- barium hexafluoridoplatinate(IV) (R-3): ML-r2SCAN high-frequency dielectric constant 2.7
- VC(110)–Ti(0001) interface: ML-r2SCAN+rVV10 (remark: this method failed a lab check) work of separation 6.0 J m⁻²
- HfTiTaPd (P4mm): ML-r2SCAN estimated electronic band gap 0.0 eV
- KTiHF6 (P1): ML-r2SCAN+rVV10 ΔE_f -3.2 eV atom⁻¹
- Ra6ZrO8 (Fm-3m): ML-r2SCAN ε_s 29
- sodium technetate(VII) (I41/a), for T = 300 K: ML-r2SCAN lattice thermal conductivity without isotope scattering 1.0 W m-1 K-1
- CaAgSb (Pnma), Ho on Ca's site: ML-HSE06 (remark: further charges may be stable; 4f levels left out) ε(0/+) − E_v 0.4 eV
- Sr4Ti4Ge7PbO28 (Cmcm), Ge and Ti on each other's sites, charge: 0: ML-r2SCAN defect formation energy E_form of a closely spaced antisite pair 0.2 eV